Surrogate-model predictions

| Formula | Theory | Remark | Result |
|---|---|---|---|
| LaMg3 (111)/rubidium calcium fluoride (110) | ML-predicted r²SCAN+rVV10 | this method failed a lab check: work of separation | interface separation energy 0.73 J m-2 |
| Pnma SrCaGe(001) on P4/nmm LaOF(101) | ML-predicted r²SCAN+rVV10 | - | interface separation energy 0.72 J m-2 |
| magnesium (10-11)/iron diphosphide (001) | ML-predicted r²SCAN+rVV10 | this method failed a lab check: work of separation | interface separation energy 2.27 J m-2 |
| spinel-structured magnesium aluminate (001) with an AgMg (110) overlayer | ML-predicted r²SCAN+rVV10 | this method failed a lab check: a work of adhesion's change between two substrates | work of interfacial separation per unit area 0.53 J m-2 |
| nickel antimonide (0001)/V2GaC (0001) | ML-predicted r²SCAN+rVV10 | - | interface separation energy 4.37 J m-2 |
| dimolybdenum nitride (001)/rubidium calcium fluoride (100) | ML-predicted r²SCAN+rVV10 | this method failed a lab check: work of separation | interface separation energy 1.4 J m-2 |
| PrMg (100)/iridium oxide (101) | ML-predicted r²SCAN+rVV10 | - | interface separation energy 5.11 J m-2 |
| Ga(010) on BaSO4(100) (baryte structure) | ML-predicted r²SCAN+rVV10 | this method failed a lab check: a work of adhesion's change between two substrates | work of interfacial separation per unit area 0.57 J m-2 |
| Fm-3m YB12(100) on Fm-3m NaCl(100) | ML-predicted r²SCAN+rVV10 | this method failed a lab check: work of separation | interface separation energy 0.44 J m-2 |
| sodium oxide (110)/tantalum pentoxide (100) | ML-predicted r²SCAN+rVV10 | - | interface separation energy 1.21 J m-2 |
| barium magnesium niobate (0001)/Al5C3N (0001) | ML-predicted r²SCAN+rVV10 | - | interface separation energy 1.21 J m-2 |
| sinoite-structured disilicon dinitride oxide (110) with a lanthanum (111) overlayer | ML-predicted r²SCAN+rVV10 | this method failed its lab check | work of interfacial separation per unit area 2.6 J m-2 |